Surrogate-model predictions

According to ML-hybrid DFT (HSE06), an As–Y defect pair (As(N)–Y(Ga)) in GaN has a binding energy (EF at the CBM, > 0 is attractive) of -0.37 eV. At the ML-estimated hybrid DFT (HSE06) level, a Cu–H defect pair (Cu(i)–H(i)) in 3C-SiC shows a binding energy (Cu(i) (q = +1) + H(i) (q = -1) -> (Cu(i)–H(i)) (q = 0), > 0 is attractive) of 1.14 eV. According to surrogate DFT (r2SCAN), Pt migration by the interstitial mechanism in CdTe (F-43m) (zinc-blende, charge 0) has a migration barrier of 0.61 eV. At the surrogate hybrid DFT (HSE06) level, a Nb–N defect pair (Nb(Zr)–N(i)) in baddeleyite (ZrO2) (remark: shallow levels aren't counted) shows a transition level ε(3+/2+) measured from the VBM of 1.75 eV.